crystal, space group, method, εs
Y2MgRuO6, "R-3, No. 148", ML-r²SCAN and HSE06, 20.5
CaHf3Cu6Te7Se15, C2/c, ML-r²SCAN and r²SCAN+rVV10, 19.9
PdAsS3, Pc, ML-r²SCAN+rVV10 and PBEsol+U, 12.8
Li2GeSe3, "Cc, No. 9", ML-r²SCAN and r²SCAN+rVV10, 8.2
K2NaFeF6, Fm-3m, ML-r²SCAN+U and HSE06, 7.5
SrDy2O4, "Pnma, No. 62", ML-PBE0, 19.4
TcS3F, "P321, No. 150", ML-r²SCAN and r²SCAN+rVV10, 8.6
Mn4Ga3Al5O16, "R32, No. 155", ML-HSE06, 10.0
MoSi2O7, "P4bm, No. 100", ML-r²SCAN, 5.67
Cd2MnO4, "Cmmm, No. 65", ML-r²SCAN+U and HSE06, 12.5
Ca3CoScO6, "R-3c, No. 167", "ML-r²SCAN+U, with HSE06's ε∞", 13.5
C6H13Cl2NO, "P-1, No. 2", "ML-r²SCAN+U, with HSE06's ε∞", 4.01
PtSb2S4, "C2/m, No. 12", ML-r²SCAN and r²SCAN+rVV10, 27.3
KTaO3, R-3, ML-r²SCAN, 11.3
MnBeZnHgS4, "C2/m, No. 12", ML-r²SCAN, 11.0
LiNb5Ga2PbO12, "P21, No. 4", ML-r²SCAN, 20.9
Sc2SnO5, "Pbcn, No. 60", ML-r²SCAN, 13.8
TiOSe, "P213, No. 198", ML-r²SCAN, 35.9
FeMn(AsO4)2, "C2/m, No. 12", ML-r²SCAN+U and HSE06, 12.4
CsSrP, "P63/mmc, No. 194", ML-r²SCAN+rVV10, 17.8
Cs2AmO4, I4/mmm, ML-r²SCAN, 12.4
Ac4NS3Cl3, "P63mc, No. 186", ML-r²SCAN, 14.6
CaMgRuH6, F-43m, ML-r²SCAN, 15.2
Ba2HfCO6, "P21/c, No. 14", ML-HSE06, 23.2